Learned estimates of DFT results:

Calculations on Ba2Mg3AlRh4 (space group Pm) with ML-r²SCAN yield a bare plasma frequency ω_pl of 2.96 eV.

With ML-r²SCAN, we obtain for Ca18Be4Co6Sn21Pd2 (space group C2/m) a bare plasma frequency ω_pl of 1.91 eV.